Neural-network predictions for real and hypothetical materials (not simulated directly).

Zn2Cu2Ag2Rh2Au (I4/mmm) / ML-r²SCAN / net magnetic moment 0.00 μB/atom
NbNiAuAl (No. 99) / ML-r²SCAN / net magnetic moment 0.00 μB/atom